Note: every value here is a machine-learned estimate of the named method's result; none was calculated or measured. Some random noise has been added.

Question: For a complex of the O_N substitutional defect and substitutional P on the N site at nearest-neighbour separation in wurtzite AlN, what is the association energy (energy released on pairing, with all species neutral) in ML-estimated HSE06? Answer: 0.85 eV.
Our ML-estimated HSE06 estimate of the pair dissociation energy (energy needed to split the neutral pair into isolated neutral defects) for a complex of Fe on the Si sublattice and vanadium substituting for Si at nearest-neighbour separation in SiGe (F-43m) is 1.3 eV.
ML-estimated HSE06 predicts the attachment energy (one extra neutral interstitial joining a neutral cluster, positive if bound) for a vacant site bordered by two B in substitutional positions in silicon after capturing the C_i defect to be 4.5 eV.
With ML-estimated r2SCAN, the relaxed separation work for the TiAl(101)/ZrO2-ended cubic perovskite-type BaZrO3(001) interface with S impurities at 6.3e14 cm⁻² (remark: not checked against measurements) is about 0.30 J/m².
For reference, the ML-estimated r2SCAN segregation energy (negative when the best interface site is more stable than a site inside the semiconductor) for Ni at an interstitial site at the boundary between Si(110) and a film of Pb (fcc) (remark: an idealized interface) is about -1.14 eV.
Q: What is the ML-estimated r2SCAN best-site segregation energy for an interface between Re and Si(111) containing interstitial O (remark: an idealized interface)? A: 0.1 eV.
If you need the work of separation after relaxation for Cu(111)/Hf-ended aluminium diboride-type HfB2(0001) with Si at 9.2 atoms per nm² between film and substrate (remark: this method has passed no lab check, and failed one on pairs that react), ML-estimated r2SCAN+rVV10 gives about 2.88 J/m².
The ML-estimated r2SCAN prediction for the segregation energy (final minus initial energy as the dopant leaves the semiconductor interior for the best interface site) of an extra Co atom between lattice sites at the boundary between Si(110) and a film of Ni3Ge (Cu3Au type) (remark: an idealized interface) is -2.4 eV.
